Estimates for ideal, clean interfaces

Calculations on Y<sub>2</sub>C(0001) on a LaSe(100) substrate with estimated r2SCAN+rVV10 yield a work of separation of 1.21 J/m².

Calculations on P63/mmc Tc(10-10) on Pm-3m ThTe(110) with estimated r2SCAN+rVV10 yield a work of separation of 2.91 J/m².